{"formula": "Os(0001) on an Al₂SiO₅(001) substrate", "xc": "ML-r²SCAN+rVV10", "remark": "this method failed a lab check", "work of separation [J/m²]": 1.04}
{"formula": "amorphous La48Al45As7 oxide", "xc": "an ML model of a learned potential", "density [g/cm³]": 4.80}
{"formula": "orthorhombic CsRb₂Y₃Zn₃S₉", "sg": "Cmcm", "case": "rubidium-site strontium", "xc": "ML-HSE", "remark": "further charges may be stable", "transition level above valence band (0/-1) [eV]": 3.39}
{"formula": "monoclinic C₃H₄KN₇O(100) surface", "sg": "P2₁", "xc": "ML-r²SCAN", "surface energy [J/m²]": 0.17}
{"formula": "junction between CdSe and In₀.₇₅Al₀.₂₅As₀.₅₆₂₅Sb₀.₄₃₇₅, (001) orientation, at the in-plane lattice constant of AlSb", "xc": "ML-HSE06+SOC", "remark": "this method failed a lab check", "hole barrier from the first layer into the second [eV]": -1.04}
{"formula": "KNbO₃(010) [Amm2] with a CrN(100) [Fm-3m] overlayer", "xc": "ML-r²SCAN+rVV10", "remark": "this method failed a lab check", "work of separation [J/m²]": 1.02}
{"formula": "tetragonal NOClF₄", "sg": "I4cm", "xc": "ML-r²SCAN+rVV10", "hole mass [m_e]": 9.0}
{"formula": "TbV2Ga2", "sg": "I4/mmm", "xc": "ML-r²SCAN", "remark": "4f levels left out", "predicted band gap [eV]": 0.00}
{"formula": "(Ge,B)Ox-inserted amorphous SiO₂/HfO₂ (inserted cations: 75% Ge, 25% B)", "xc": "ML-r²SCAN", "remark": "a learned potential made the glass; this method failed a lab check; the HfO2 is largely crystalline", "threshold shift [V]": -0.106}
{"formula": "orthorhombic PbI₃(010) surface", "sg": "Pnma", "xc": "ML-r²SCAN+rVV10", "ionization potential [eV]": 6.36}
{"formula": "orthorhombic BaRh₂O₄(001) surface", "sg": "Pnma", "xc": "ML-r²SCAN+rVV10", "surface energy [J/m²]": 1.47}
{"formula": "Sm2Fe5Co12C", "sg": "C2/m", "case": "(112) surface", "xc": "ML-r²SCAN", "work function [eV]": 3.96}
{"formula": "a-(SiO₂)₀.₄₆₁(La₂O₃)₀.₂₁₂(SrO)₀.₃₂₇", "xc": "ML-r²SCAN", "remark": "a learned potential made the glass", "formation energy [eV/atom]": -3.36}
{"formula": "Pd in W at 550 K", "xc": "ML-r²SCAN", "free energy of segregation to grain boundaries [eV]": -1.51}
{"formula": "junction between β-In₀.₇₅Sc₁.₂₅O₃ and β-Al₁.₅In₀.₂₅Ga₀.₂₅O₃, (001) orientation, at the in-plane lattice constant of β-Al₀.₅Ga₁.₅O₃", "xc": "an ML model of a dielectric-dependent hybrid+SOC", "remark": "this method failed a lab check", "electron barrier from the first layer into the second [eV]": 0.17}
{"formula": "monoclinic Ba₂ScUO₆", "sg": "P2₁/m", "xc": "ML-r²SCAN+U", "mean electron effective mass [electron masses]": 2.8}
{"formula": "HfZn₂/ZnO(000-1) metal-semiconductor junction", "xc": "ML-r²SCAN", "interface energy [J/m²]": -1.73}
{"formula": "a-Ge₈As₁₉Se₇₃ (at.%)", "xc": "ML-r²SCAN+D3", "remark": "a learned potential made the glass", "formation energy [eV/atom]": -0.04}
{"formula": "triclinic Li₂Zr₂₆GeTe₅₁(001) surface", "sg": "P1", "xc": "ML-r²SCAN", "work function [eV]": 4.75}
{"formula": "orthorhombic FeSO₄(011) surface", "sg": "Pnma", "case": "from the bulk band edges", "xc": "ML-r²SCAN", "ionization potential [eV]": 6.58}
{"formula": "BaCuO2", "sg": "P4/mmm", "xc": "ML-r²SCAN+U", "shear modulus [GPa]": 58}
{"formula": "tetragonal KFeSe₂", "sg": "P-42m", "case": "at T = 300 K", "xc": "ML-r²SCAN", "isotopically pure lattice thermal conductivity [W/(m K)]": 1.54}
{"formula": "hexagonal Cu", "sg": "P6₃/mmc", "case": "isolated Se solute atom", "xc": "ML-r²SCAN", "heat of solution from its element [eV]": 0.63}
{"formula": "Gd₃BiO₃(100) [C2/m] with a Bi₂Al₄O₉(100) [Pbam] overlayer", "xc": "ML-r²SCAN+rVV10", "remark": "this method failed a lab check", "work of separation [J/m²]": 1.26}
{"formula": "triclinic YDyTe₃Sn", "sg": "P-1", "case": "temperature: 300", "xc": "ML-r²SCAN", "mean lattice thermal conductivity with one isotope of each element at 300 K by the Boltzmann equation in r2SCAN [W/(m K)]": 1.36}
{"formula": "MgBr₂(0001) [P-3m1] grown on C(110) [Fd-3m]", "xc": "ML-r²SCAN+rVV10 with HSE06 band edges", "valence offset (film less substrate) [eV]": -1.16}
{"formula": "BaSiF₆(11-20) [R-3m] with a Hf(10-10) [P6₃/mmc] overlayer", "xc": "ML-r²SCAN+rVV10", "remark": "this method failed a lab check", "work of separation [J/m²]": 0.72}
{"formula": "tetragonal Ag₂FeGeS₄", "sg": "I-4", "case": "at T = 300 K", "xc": "ML-r²SCAN", "isotopically pure lattice thermal conductivity [W/(m K)]": 0.83}
{"formula": "a-Mg₀.₆Zr₀.₄O₁.₄ in contact with 4H-SiC", "xc": "ML-r²SCAN with hybrid band edges", "remark": "a learned potential made the glass; this method failed a lab check", "electron barrier [eV]": 0.46}
{"formula": "HfN(100)–1L ZrSe₂ interface", "xc": "ML-r²SCAN+rVV10 with HSE06 band edges", "remark": "this method failed a lab check", "electron barrier [eV]": 0.21}
{"formula": "rhombohedral Li₃BiO₃", "sg": "R-3", "xc": "ML-r²SCAN+rVV10", "bulk modulus [GPa]": 54}
{"formula": "cubic AgGaSn", "sg": "I-43m", "xc": "ML-r²SCAN", "predicted band gap [eV]": 0.00}